Estimates for ideal, clean interfaces

formula	method	remark	work of interfacial separation [J/m²]
Pnma Cr3C2(001) on P63mc PbI2(0001)	ML-estimated r²SCAN+rVV10	this method failed a lab check: work of separation	0.83
P63/mmc Ru(0001) on R-3m RbTbSe2(10-14)	ML-estimated r²SCAN+rVV10	this method failed a lab check: work of separation	1.5